Values estimated by a neural network for known or invented materials (not simulated directly).

Task: estimate the ML-r²SCAN+rVV10 with HSE06 band edges result for NbAs(001) on top of In$_2$O$_3$(100) (remark: this method failed a lab check).
Answer: n-type Schottky barrier height -0.44 eV

Task: estimate the ML-r²SCAN+rVV10 with HSE06 band edges result for TiC(100) on top of CrN(100) (remark: this method failed a lab check).
Answer: n-type Schottky barrier height 0.61 eV

Q: What does ML-r²SCAN+rVV10 with HSE06 band edges give for ScPt$_3$(110) on top of K$_2$Te(111) (remark: this method failed a lab check)?
A: The n-type Schottky barrier height is 0.58 eV.

Task: estimate the ML-r²SCAN+rVV10 with HSE06 band edges result for MoSi$_2$(001) on top of CuPN$_2$(110) (remark: this method failed a lab check).
Answer: n-type Schottky barrier height 1.92 eV

Q: What does ML-r²SCAN+rVV10 with HSE06 band edges give for Mg(0001) on top of Sr$_3$SiO(100) (remark: this method failed a lab check)?
A: The n-type Schottky barrier height is 0.77 eV.

Task: estimate the ML-r²SCAN+rVV10 with HSE06 band edges result for WN(10$\bar{1}$2) on top of AlInN$_2$(100) [wurtzite (11-20)] (remark: this method failed a lab check).
Answer: n-type Schottky barrier height 0.35 eV

Task: estimate the ML-r²SCAN+rVV10 with HSE06 band edges result for Mo(110) on top of SnF$_4$(001) (remark: this method failed a lab check).
Answer: n-type Schottky barrier height 0.11 eV

Task: estimate the ML-r²SCAN+rVV10 with HSE06 band edges result for A15 W(111) on top of LiF(100) (remark: this method failed a lab check).
Answer: n-type Schottky barrier height 4.73 eV

Q: What does ML-r²SCAN+rVV10 with HSE06 band edges give for Fm-3m Pd(111) on Fm-3m Na2Se(110) (remark: this method failed a lab check)?
A: The n-type Schottky barrier height is 0.71 eV.

Q: What does ML-r²SCAN+rVV10 with HSE06 band edges give for Ni$_3$Si(100) on top of ZnSe(110) (remark: this method failed a lab check)?
A: The n-type Schottky barrier height is 0.56 eV.

Q: What does ML-r²SCAN+rVV10 with HSE06 band edges give for Ba$_3$SnO(110) on top of PbSe(110) (remark: this method failed a lab check)?
A: The n-type Schottky barrier height is -0.50 eV.

Q: What does ML-r²SCAN+rVV10 with HSE06 band edges give for Nb$_6$C$_5$(11$\bar{1}$) on top of InP(110) (remark: this method failed a lab check)?
A: The n-type Schottky barrier height is 0.46 eV.

Task: estimate the ML-r²SCAN+rVV10 with HSE06 band edges result for I41/amd YSi2(001) on P212121 GeF2(101) (remark: this method failed a lab check).
Answer: n-type Schottky barrier height 2.27 eV

Q: What does ML-r²SCAN+rVV10 with HSE06 band edges give for TaN(11$\bar{2}$0) [P$\bar{6}$2m] on top of SnF$_4$(001) (remark: this method failed a lab check)?
A: The n-type Schottky barrier height is 0.39 eV.

Q: What does ML-r²SCAN+rVV10 with HSE06 band edges give for RuO$_2$(100) on top of cubic ZnS(100) (remark: this method failed a lab check)?
A: The n-type Schottky barrier height is 2.39 eV.

Q: What does ML-r²SCAN+rVV10 with HSE06 band edges give for TaIr$_3$(110) on top of Mg$_2$Ge(110) (remark: this method failed a lab check)?
A: The n-type Schottky barrier height is 0.25 eV.

Task: estimate the ML-r²SCAN+rVV10 with HSE06 band edges result for Zr(0001) on top of MgS(100) (remark: this method failed a lab check).
Answer: n-type Schottky barrier height 0.32 eV

Task: estimate the ML-r²SCAN+rVV10 with HSE06 band edges result for I4/mcm Cr5B3(001) on Amm2 BaTiO3(010) (remark: this method failed a lab check).
Answer: n-type Schottky barrier height 0.19 eV

Q: What does ML-r²SCAN+rVV10 with HSE06 band edges give for Ir$_2$Si(001) on top of CaZn$_2$As$_2$(10$\bar{1}$1) (remark: this method failed a lab check)?
A: The n-type Schottky barrier height is 0.93 eV.

Q: What does ML-r²SCAN+rVV10 with HSE06 band edges give for Nb$_3$Se$_4$(10$\bar{1}$0) on top of orthorhombic BiVO$_4$(010) (remark: this method failed a lab check)?
A: The n-type Schottky barrier height is 0.36 eV.

Task: estimate the ML-r²SCAN+rVV10 with HSE06 band edges result for W$_2$C(010) on top of SrAs(10$\bar{1}$0) (remark: this method failed a lab check).
Answer: n-type Schottky barrier height -0.08 eV

Task: estimate the ML-r²SCAN+rVV10 with HSE06 band edges result for P63/mmc Zr2InN(0001) on Pm-3m Ca3BiN(100) (remark: this method failed a lab check).
Answer: n-type Schottky barrier height 0.55 eV

Q: What does ML-r²SCAN+rVV10 with HSE06 band edges give for P63/mmc Ti(0001) on Fdd2 Sr3As4(010) (remark: this method failed a lab check)?
A: The n-type Schottky barrier height is 0.37 eV.

Task: estimate the ML-r²SCAN+rVV10 with HSE06 band edges result for ScGe(001) on top of CsGeI$_3$(11$\bar{2}$0) (remark: this method failed a lab check).
Answer: n-type Schottky barrier height 0.36 eV